# ML estimates (not first-principles results)

[ML-RPBE] Mn4Pt (space group Fmmm), (101) surface: DFT (RPBE) adsorption energy for H* = -0.44 eV
[ML-hybrid DFT (HSE06)] BaLu2MgO5 (space group R-3c): high-frequency relative permittivity = 3.80
[ML-DFT (r2SCAN)] K4P2S6 (space group P-3m1): high-frequency relative permittivity = 3.52
[ML-r2SCAN+rVV10] glassy SiO2-P2O5-Y2O3-BaO (21.8 mol% P2O5, 14.3 mol% Y2O3 and 9.5 mol% BaO, balance SiO2) (remark: a learned potential made the glass): formation energy E_f = -3.03 eV per atom
[ML-DFT (r2SCAN)] CN5ThV13 (space group C2/m): Drude plasma frequency calculated with r2SCAN = 2.73 eV
[ML-r2SCAN+rVV10 with HSE06 band edges] Ag2RaSe4Sn (space group I222), Ag on the Ra site (remark: further charges may be stable): acceptor ionization energy (0/-) = 0.02 eV
[ML-HSE06+SOC] junction between AlSb and Al0.4375Ga0.5625As0.5P0.5, pseudomorphic on GaAs(001) (remark: this method failed a lab check): ΔEc (Al0.4375Ga0.5625As0.5P0.5 relative to AlSb) = 0.23 eV
[ML-r2SCAN+U and HSE06] UO(SeO3) (space group P21/c): high-frequency relative permittivity = 3.93